B₂₆P₃ (P-1) by ML-r2SCAN+rVV10 => mean electron mass 0.7 m_e
cubic ThO₂(111) with a TiO₂(100) [P4₂/mnm] overlayer by ML-r2SCAN+rVV10 (remark: this method failed a lab check) => work of separation 1.2 J/m²
a-Al-Si-B-O (cation ratio Al:Si:B = 61:29:10) by ML-r2SCAN with HSE06's shift (remark: a learned potential made the glass; this method failed a lab check) => estimated Tauc gap 6.2 eV
TaCr2 on Si(001) by ML-r2SCAN with HSE06 band edges (remark: this method failed a lab check) => electron barrier 0.5 eV